Surrogate-model predictions:

According to ML-r2SCAN meta-GGA, the Sc4Co2Ir(0001) surface in R-3m, No. 166 has a specific surface energy of 1.2 J m⁻².
At the ML-r2SCAN meta-GGA level, the (103) surface of Gd3MgN in Imma shows a specific surface energy of 1.0 J m⁻².
At the ML-r2SCAN meta-GGA level, the (111) surface of Y7Mo3N13 in P1 shows a specific surface energy of 1.2 J m⁻².
According to ML-r2SCAN meta-GGA, the Ti5Co6In(110) surface in Cmmm, No. 65 has a specific surface energy of 2.5 J m⁻².
According to ML-r2SCAN meta-GGA, the Hg32TeSe25S6(10-14) surface in R3m, No. 160 has a specific surface energy of 0.2 J m⁻².
At the ML-r2SCAN+rVV10 level, the CaRuIrP2(10-10) surface in P3_221, No. 154 shows a specific surface energy of 1.6 J m⁻².
According to ML-r2SCAN meta-GGA, the ZrMn2Si2(100) surface in Pbcm, No. 57 has a specific surface energy of 2.0 J m⁻².
At the ML-r2SCAN meta-GGA level, the Ta5Re2Os8Si5(100) surface in I4/mmm, No. 139 shows a specific surface energy of 2.7 J m⁻².